Learned estimates of DFT results for real and hypothetical materials.

When the Ca-ended CaZrO3 (010)–RuAl (110) interface is calculated with ML-r2SCAN+rVV10 with HSE06 band edges, the Φ_Bn is 1.93 eV. When the La0.5Y0.5InO3/SrHf0.25Ti0.75O3 heterojunction grown on KTaO3(001) is calculated with an ML model of a dielectric-dependent hybrid + SOC (remark: this method failed a lab check), the conduction band offset ΔE_c (positive if lower in La0.5Y0.5InO3) is -1.28 eV. When Ni2NdSb2 in No. 139 is calculated with ML-r2SCAN, the bare plasma frequency ω_pl is 4.20 eV. We ran ML-r2SCAN on melt-quenched amorphous Si0.44Al0.3B0.26O1.72 (remark: a learned potential made the glass) and found that its total dielectric constant (electronic + ionic) is 4.55. When a-SiO2–MgO–TiO2 (93 mol% SiO2, 4 mol% MgO, 3 mol% TiO2) is calculated with ML-r2SCAN (remark: a learned potential made the glass), the estimated energy gap including band tails is 3.84 eV. We ran ML-r2SCAN on the ZrW2/GaN (000-1) metal-semiconductor junction and found that its interfacial energy per unit area (γ_int) is -0.77 J m⁻². When the In8Nb23Zr4 (0001) surface in No. 156 is calculated with ML-r2SCAN, the surface formation energy is 1.80 J m⁻². When WGdN3 in No. 15 is calculated with ML-r2SCAN (remark: without LO-TO splitting), the top zone-centre optical mode is 1025 cm^-1. When amorphous Sb43Al33Sc24 oxide is calculated with ML-r2SCAN (remark: a learned potential made the glass), the estimated energy gap including band tails is 3.15 eV. We ran ML-HSEsol on N2O13Zr4PSeF11 in No. 1 and found that its estimated band gap is 4.37 eV. We ran ML-r2SCAN+rVV10 with HSE06 band edges on La(111) on ZnAl2O4(001) (spinel structure) and found that its Φ_Bn is 1.37 eV. We ran ML-r2SCAN+rVV10 on melt-quenched amorphous Si0.6Ti0.3Sn0.1O2 (remark: a learned potential made the glass) and found that its per-atom formation energy is -2.92 eV per atom.